Neural-network predictions for possibly hypothetical materials (not simulated directly):

Calculations on monolayer MoSSe (S side down) on a Td-MoTe2 electrode with ML-r2SCAN+rVV10 with HSE06 band edges (remark: this method failed a lab check) yield an electron barrier of 0.4 eV.

With ML-r2SCAN+rVV10 with HSE06 band edges, we obtain for monolayer MoS2 on Ta(111) (remark: this method failed a lab check) an electron barrier of 0.7 eV.

With ML-r2SCAN+rVV10 with HSE06 band edges, we obtain for monolayer BiOI on a CoSi2 (111) electrode (remark: this method failed a lab check) an electron barrier of 0.1 eV.

With ML-r2SCAN+rVV10 with HSE06 band edges, we obtain for monolayer Sb2Te3 on a Hf (10-10) electrode (remark: this method failed a lab check) an electron barrier of 0.0 eV.

With ML-r2SCAN+rVV10 with HSE06 band edges, we obtain for monolayer PtTe2 on NbC(100) (remark: this method failed a lab check) an electron barrier of 0.5 eV.

With ML-r2SCAN+rVV10 with HSE06 band edges, we obtain for monolayer α-In2Se3 (octahedral In down) on Cd(0001) (remark: this method failed a lab check) an electron barrier of -0.6 eV.

Calculations on monolayer MoTe2 on NbS2 with ML-r2SCAN+rVV10 with HSE06 band edges (remark: this method failed a lab check) yield an electron barrier of 1.4 eV.

With ML-r2SCAN+rVV10 with HSE06 band edges, we obtain for monolayer phosphorene on a TaSe2 electrode (remark: this method failed a lab check) an electron barrier of 1.3 eV.

With ML-r2SCAN+rVV10 with HSE06 band edges, we obtain for monolayer Bi2Te3 on a Cd (10-10) electrode (remark: this method failed a lab check) an electron barrier of -0.7 eV.

Calculations on monolayer HfS2 on a Mo (110) electrode with ML-r2SCAN+rVV10 with HSE06 band edges (remark: this method failed a lab check) yield an electron barrier of 0.4 eV.

With ML-r2SCAN+rVV10 with HSE06 band edges, we obtain for monolayer PdS2 on Cu(110) (remark: this method failed a lab check) an electron barrier of 0.6 eV.

With ML-r2SCAN+rVV10 with HSE06 band edges, we obtain for monolayer HfS2 on Pb(111) (remark: this method failed a lab check) an electron barrier of 0.3 eV.

Calculations on monolayer WSe2 on a NiAl (110) electrode with ML-r2SCAN+rVV10 with HSE06 band edges (remark: this method failed a lab check) yield an electron barrier of 0.7 eV.

Calculations on monolayer ZrS2 on a Mo (111) electrode with ML-r2SCAN+rVV10 with HSE06 band edges (remark: this method failed a lab check) yield an electron barrier of 0.5 eV.

Calculations on monolayer BiOI on a 1T-TaS2 electrode with ML-r2SCAN+rVV10 with HSE06 band edges (remark: this method failed a lab check) yield an electron barrier of 0.4 eV.

With ML-r2SCAN+rVV10 with HSE06 band edges, we obtain for monolayer PtTe2 on a ZrSiS electrode (remark: this method failed a lab check) an electron barrier of 0.8 eV.